Surrogate-model predictions

Pm-3n Mo3Ga(100) on I41md NbAs(001) | ML-r²SCAN+rVV10 | interfacial work of separation 5.25 J/m2